To the reader: each result here is what a machine-learned model estimates the named functional would give, not a calculation or measurement. Some random noise has been added.

Q: What is the surrogate r2SCAN minimum segregation energy (interface minus semiconductor interior, at the most favourable site) for the C_Si substitutional defect sitting between the Gd film and the SiGe(001) surface (remark: an idealized interface)? A: about -2.3 eV.
When the Ni4B3/Si(001) heterointerface hosting substitutional Te on the Si site (remark: an idealized interface) is treated with surrogate r2SCAN, the bulk-to-interface segregation energy is -1.58 eV.
When interstitial B in the interfacial region of Lu5Si3/Ge(001) (remark: an idealized interface) is treated with surrogate r2SCAN, the interface segregation energy (lowest-energy interface site minus semiconductor bulk site) is -2.8 eV.
As for a substitutional Bi atom at the plane of contact between ZrSi2 and SiGe(110) (remark: an idealized interface), the dopant segregation energy with surrogate r2SCAN comes out at about -1.8 eV.
Question: For the a-Ho2Si2O7/Si(001) heterointerface hosting Sn on a host lattice site (remark: an idealized interface; a learned potential made the glass), what is the energy of segregation (dopant at the optimal interface site minus dopant in the semiconductor) in surrogate r2SCAN? Answer: -0.3 eV.
As for one Ag atom in an interstitial position at the junction of ZrGe2 and SiGe(110) (remark: an idealized interface), the solute segregation energy (energy with the dopant at its preferred interface site less that with it in the semiconductor) with surrogate r2SCAN comes out at about -2.1 eV.
The interface segregation energy (referenced to the dopant inside the semiconductor, negative if the best interface site attracts it) that surrogate r2SCAN assigns to the YCu5/Si(001) heterointerface hosting interstitial W (remark: an idealized interface) is about -2.1 eV.
As for the Ti2Ga3/Si(001) interface with Sn on the Si sublattice (remark: an idealized interface), the interfacial dopant segregation energy with surrogate r2SCAN comes out at 0.08 eV.
This section concerns an extra Fe atom between lattice sites at an interface site in the Sc/Si(001) stack (remark: an idealized interface), whose interfacial segregation energy (energy at the preferred interface site, taking the semiconductor interior as zero) in surrogate r2SCAN is -2.3 eV.
For an interface between Pt (fcc) and Ge(110) containing interstitial S (remark: an idealized interface), the surrogate r2SCAN interface segregation energy is -2.6 eV.
The surrogate r2SCAN prediction for the segregation energy per dopant atom of Pd at an interstitial site located at the Si(110)/Er3Si5 boundary (remark: an idealized interface) is about -2.6 eV.
According to surrogate r2SCAN, the segregation energy (negative when the best interface site is more stable than a site inside the semiconductor) for C at a site normally held by Si at the plane of contact between Ru2Si and SiGe(110) (remark: an idealized interface) equals 0.8 eV.
With the surrogate r2SCAN functional, the segregation energy per atom (most stable interface position minus a position inside the semiconductor) for the H_i defect at the PdGe/Ge(001) interface (remark: an idealized interface) works out to -1.21 eV.
The short answer is that the surrogate r2SCAN interfacial dopant segregation energy for the V3Si/Si(110) heterointerface hosting Al substituting for Si (remark: an idealized interface) is about -0.94 eV.
